Machine-learning estimates, not calculations

With ML-estimated r²SCAN+rVV10, we obtain for a WC(112̄0)/hexagonal GaN(112̄0) stack (remark: this method failed a lab check: work of separation) a work of separation of 3 J m-2. Calculations on an Ir₃Si₄(100)/Ge₂ON₂(110) stack with ML-estimated r²SCAN+rVV10 (remark: this method failed a lab check: work of separation) yield a work of separation of 2.4 J m-2. With ML-estimated r²SCAN+rVV10, we obtain for Fm-3m Ir(111) on R-3m B13C2(01-15) a work of separation of 4.5 J m-2. With ML-estimated r²SCAN+rVV10, we obtain for a Sr(101̄0)/Tb(101̄0) stack a work of separation of 1.1 J m-2.